Surrogate-model predictions for materials that may not exist (not first-principles results):

## Ba7SrLu4Pa4O24 (Fm-3m), Pa on the Ba site (PaBa)
ML-r2SCAN with HSE06 band edges results
remark: further charges may be stable
transition level above valence band (0/-1): 4.62 eV

## B4SiO8 (C2/m), Mg dopant on a B site (MgB)
ML-HSE06 results
remark: further charges may be stable
transition level above valence band (0/-1): 0.97 eV